At the ML-DD-RSH-CAM level, Mg on Ba's site in BaSc2O4 (P21) (remark: further charges may be stable) shows a charge-state transition level (-/0) referenced to the VBM of 6.07 eV.

According to ML-r2SCAN, a (001) slab of La<sub>2</sub>O<sub>2</sub>Zn (I4/mmm) has a surface energy γ of 0.78 J m⁻².

At the ML-r2SCAN level, the Mo<sub>3</sub>Sr/a-Al<sub>2</sub>O<sub>3</sub> interface (remark: a learned potential made the glass; this method failed a lab check) shows a Φ<sub>m</sub>,eff of 3.30 eV.

According to ML-r2SCAN, Ge<sub>2</sub>O<sub>15</sub>Sr<sub>5</sub>Zr<sub>3</sub> (R3c) (remark: without LO-TO splitting) has a highest-frequency Γ mode without LO–TO splitting of 858 cm^-1.

At the ML-r2SCAN level, the Co<sub>2</sub>Si–BP(001) interface shows an interfacial energy of 1.66 J m⁻².

At the ML model of a dielectric-dependent hybrid with spin–orbit coupling level, the La<sub>x</sub>Bi<sub>1−x</sub>ScO<sub>3</sub> (x = 0.5)/BaSn<sub>x</sub>Ge<sub>1−x</sub>O<sub>3</sub> (x = 0.5) heterojunction, strained to BaSnO<sub>3</sub> (001) (remark: this method failed a lab check) shows a conduction band offset E<sub>c</sub>(BaSn<sub>0.5</sub>Ge<sub>0.5</sub>O<sub>3</sub>) − E<sub>c</sub>(La<sub>0.5</sub>Bi<sub>0.5</sub>ScO<sub>3</sub>) of -2.92 eV.

At the ML-r²SCAN on a learned potential's paths level, N vacancy hopping in Co<sub>5</sub>N<sub>5</sub>SiZr<sub>6</sub> (Pmm2) (path: the easiest) shows a diffusion barrier of 2.63 eV.

At the ML-r2SCAN level, the largely disordered Be<sub>3</sub>Ca/a-Al<sub>2</sub>O<sub>3</sub> interface, interfacial oxygen 2 nm⁻² (remark: a learned potential made the glass) shows a W<sub>sep</sub> (unrelaxed) of 3.01 J m⁻².